These calculated values have been blurred a little, so none is exact.

Next is the AlGaN (6.25% Al)/In0.375Al0.1875Ga0.4375N interface (substrate: Mg0.25Zn0.75O(0001)) (remark: this method failed a lab check: barrier for holes), where approximate HSE06+SOC puts the Ev(first layer) - Ev(second layer) at -0.1 eV.
Density functional theory with approximate HSE06 puts the energy to transfer the dopant from the Al0.25Ga0.75N interior to the interface for C in place of N at the interface of Al0.25Ga0.75N on GaN(0001) (2.85×10¹⁴ per cm²) at -0.29 eV.
If you need the Ev(bottom layer) - Ev(top layer) for the MoSTe/WSi2N4 vdW heterojunction (remark: this method failed a lab check: barrier for holes), approximate r2SCAN+rVV10 with HSE06 band edges gives -0.83 eV.
With the approximate r2SCAN functional, the activation barrier for 3D migration (upper bound) for Y migration by the vacancy mechanism in Al2O3 (C2/m, θ-phase, on Al's site, paired with a vacancy of Al, charge -3) works out to 3.44 eV.
Based on approximate r2SCAN+rVV10 with HSE06 band edges, the Ec(top layer) - Ec(bottom layer) for the PbI2/Sb2Te2Se vdW heterojunction is estimated at -0.62 eV.
Approximate PBE0 complex binding energy (energy released on pairing) for P_Ge (q = +1) + Si_Ge (q = 0) → (P_Ge-Si_Ge) (q = +1) for a defect pair of Ge-site Si and Ge-site P in alpha-quartz germania (P3_121, trigonal): 0.07 eV.
Q: What is the approximate r2SCAN dopant segregation energy (interface minus Ge bulk) for the GaAs/Ge(001) heterojunction with B replacing an interfacial Ge atom (1.55×10¹⁴ atoms/cm²)? A: about -0.1 eV.
The predicted trap level Et − Ev (+2/+1) for Si on Hf's site next to interstitial N in monoclinic HfO2 (P21/c), using approximate HSE06, is 2.73 eV.
In the approximate r2SCAN description of Ga in place of Al or In at the interface of In0.5Al0.5As on InP(001) (1.43×10¹⁴ per cm²), the energy change on moving the impurity from the main interface site to the In site in the first atomic layer of InP is 0.01 eV.
For the F–vacancy pair moving on the O sublattice in wurtzite beryllia (q=+1) (remark: At the highest saddle the closed shell isn't the lowest electronic state), the Em in the (0 0 1) plane at the approximate HSE06 level of theory is about 5.02 eV.
If approximate r2SCAN with HSE06 band edges is used for a crystalline Hf3TaC4 gate electrode on a-Al2O3 (remark: a learned potential made the glass; doubtful), the resulting hole Schottky barrier is about 4.6 eV.
This section concerns the O–vacancy pair moving on the Si sublattice in silicon (Si) (q=-1, unpaired electrons: 1) (remark: The program warned of excitonic_instability at the lowest form or on the highest hop, so an electronic state may not be the lowest; In HSE06 the form with 3 unpaired electrons is 0.09 eV lower, and its own barrier is 2.28 eV), whose highest saddle-point energy for solute jumps in approximate r2SCAN is about 1.58 eV.
When NbSi2 (10-10) with a Ta3S2 (010) overlayer is treated with approximate r2SCAN+rVV10, the W_sep is about 1.6 J m-2.
Question: For a defect pair of interstitial Ga and Ga-site Al in beta-gallium(III) oxide, what is the metastable trap level Et − Ev (+2/+1) in approximate r2SCAN? Answer: about 2.63 eV.
The entry for WTe2 on MoTeS (remark: unreliable, as it has next to no gap; this method failed a lab check: barrier for holes) records the approximate r2SCAN+rVV10 with HSE06 band edges Ev(bottom layer) - Ev(top layer) as -1.8 eV.
